ML estimates for known or invented materials (not simulated directly)

CPt₃ [Pm3̄m] by ML-DFT-r2SCAN → average linear thermal expansion coefficient at 300 K 9.3 ppm/K
ordered Ba₀.₅Ca₀.₅MnO₃ [Pmc2₁] by ML-r²SCAN, quasi-harmonic to first order → α_V/3 at 300 K (r2SCAN) 9.9 ppm/K
ordered Sn₁.₅Ge₁.₅MoN₄ [Pmc2₁] by ML-r²SCAN, quasi-harmonic to first order → α_V/3 at 300 K (r2SCAN) 5.9 ppm/K
Be₃SeTe₂ [P3m1] by ML-r²SCAN+rVV10, quasi-harmonic to first order → α_V/3 at 300 K (r2SCAN) 7.9 ppm/K
Ca₂Ac₁₂Si₃Mo₄S₃₀ [P1] by ML-DFT-r2SCAN → average linear thermal expansion coefficient at 300 K 11.1 ppm/K
VC (vanadium carbide) [Fm3̄m] by ML-r²SCAN, quasi-harmonic to first order → α_V/3 at 300 K (r2SCAN) 7.9 ppm/K
ordered Mg₀.₅Zn₀.₅Te [R3m] by ML-r²SCAN+rVV10 → average linear thermal expansion coefficient at 300 K 6.4 ppm/K
SrCaMoTe₄ [P2/m] by ML-r²SCAN, quasi-harmonic to first order → α_V/3 at 300 K (r2SCAN) 15.5 ppm/K
Ga4Se3S [P63mc] by ML-r²SCAN+rVV10 → average linear thermal expansion coefficient at 300 K 9.1 ppm/K
ZnGa₆Ge₂ [P3̄m1] by ML-r²SCAN, quasi-harmonic to first order → α_V/3 at 300 K (r2SCAN) 19.9 ppm/K
ZrRuP (zirconium ruthenium phosphide) [P6̄2m] by ML-DFT-r2SCAN → average linear thermal expansion coefficient at 300 K 8.5 ppm/K
Ni₇BiAuO₉ [Pnma] by ML-r²SCAN, quasi-harmonic to first order → α_V/3 at 300 K (r2SCAN) 8.7 ppm/K
ordered Ba₀.₅Ca₀.₅S [C2/m] by ML-r²SCAN+rVV10 → average linear thermal expansion coefficient at 300 K 13.7 ppm/K
Al₉Si₃B₂Pd₆ [P4̄2m] by ML-r²SCAN, quasi-harmonic to first order → α_V/3 at 300 K (r2SCAN) 9.7 ppm/K
Ti₃S₄ [P6₃/m] by ML-DFT-r2SCAN → average linear thermal expansion coefficient at 300 K 10.3 ppm/K
Al₄In₃N₇ [I4̄3m] by ML-DFT-r2SCAN → average linear thermal expansion coefficient at 300 K 3.4 ppm/K